Estimates for ideal, clean interfaces

ML-estimated r2SCAN+rVV10 run on hexagonal perovskite Ba5Ta4O15(0001)/orthorhombic strontium zinc oxide (001) junction finished: work of separation = 0.73 J/m²
ML-estimated r2SCAN+rVV10 run on hexagonal Nb3S4(10-10)/hexagonal tantalum disilicide (10-10) junction finished: work of separation = 2.64 J/m²
ML-estimated r2SCAN+rVV10 run on orthorhombic germanium selenide (100)/rhombohedral manganese titanate (0001) junction finished: work of separation = 0.69 J/m²
ML-estimated r2SCAN+rVV10 run on Im-3m Fe(110) on I4/mmm Ca4As2O(101) (remark: this method failed a lab check: work of separation) finished: work of separation = 1.68 J/m²
ML-estimated r2SCAN+rVV10 run on perovskite neodymium scandate (100)/tetragonal tin monoxide (001) junction finished: work of separation = 0.48 J/m²
ML-estimated r2SCAN+rVV10 run on P3121 IrGe4(10-10) on I4/mmm MoSi2(110) finished: work of separation = 2.65 J/m²
ML-estimated r2SCAN+rVV10 run on hexagonal palladium monotelluride (10-10)/orthorhombic indium monosulfide (101) junction (remark: this method failed a lab check: work of separation) finished: work of separation = 0.4 J/m²
ML-estimated r2SCAN+rVV10 run on 1T-PtTe2(0001)/L12 NbRh3(110) junction finished: work of separation = 2.21 J/m²
ML-estimated r2SCAN+rVV10 run on cubic TiRu(100)/cubic zirconia(111) junction (remark: this method failed a lab check: work of separation) finished: work of separation = 2.67 J/m²
ML-estimated r2SCAN+rVV10 run on gallium(010) coating on lithium gallate (010) (remark: this method failed a lab check: a work of adhesion's change between two substrates) finished: work of separation = 1.25 J/m²
ML-estimated r2SCAN+rVV10 run on hexagonal Sc5Ge3(10-10)/orthorhombic ZrPtGe(100) junction finished: work of separation = 3.11 J/m²
ML-estimated r2SCAN+rVV10 run on trigonal tantalum hemicarbide (01-11)/CsCl-type NdCd(111) junction finished: work of separation = 2.58 J/m²
ML-estimated r2SCAN+rVV10 run on titanium disilicide (021) [Cmcm]/fcc aluminum(100) junction finished: work of separation = 1.99 J/m²
ML-estimated r2SCAN+rVV10 run on orthorhombic dicobalt silicide (100)/cubic silicon(110) junction (remark: this method failed a lab check: work of separation) finished: work of separation = 4.41 J/m²
ML-estimated r2SCAN+rVV10 run on bcc tantalum(110)/rhombohedral scandium chloride (0001) junction (remark: this method failed a lab check: work of separation) finished: work of separation = 0.36 J/m²
ML-estimated r2SCAN+rVV10 run on orthorhombic barium titanate (100)/orthorhombic indium monosulfide (100) junction finished: work of separation = 0.64 J/m²
ML-estimated r2SCAN+rVV10 run on tetragonal yttrium tetraboride (001)/cubic tantalum carbide (100) junction finished: work of separation = 2.34 J/m²
ML-estimated r2SCAN+rVV10 run on P6/mmm NbB2(10-11) on F-43m BeS(110) (remark: this method failed a lab check: work of separation) finished: work of separation = 0.77 J/m²
ML-estimated r2SCAN+rVV10 run on Fm-3m Co2MnGe(100) on Pnma PbCl2(100) (remark: this method failed a lab check: work of separation) finished: work of separation = 1.04 J/m²
ML-estimated r2SCAN+rVV10 run on F-43m ErAuSn(110) on Pnma Sb2Se3(100) finished: work of separation = 1.37 J/m²
ML-estimated r2SCAN+rVV10 run on cubic tantalum carbide (100)/orthorhombic SRO(010) junction finished: work of separation = 2.17 J/m²
ML-estimated r2SCAN+rVV10 run on cubic HfRu(100)/tetragonal Zr3Te(110) junction finished: work of separation = 5.19 J/m²
ML-estimated r2SCAN+rVV10 run on ε-GaSe(0001)/tetragonal terbium oxytelluride (101) junction finished: work of separation = 0.42 J/m²
ML-estimated r2SCAN+rVV10 run on Ga(010) on Li3PO4(110) (lithiophosphate structure) (remark: this method failed a lab check: a work of adhesion's change between two substrates) finished: work of separation = 0.36 J/m²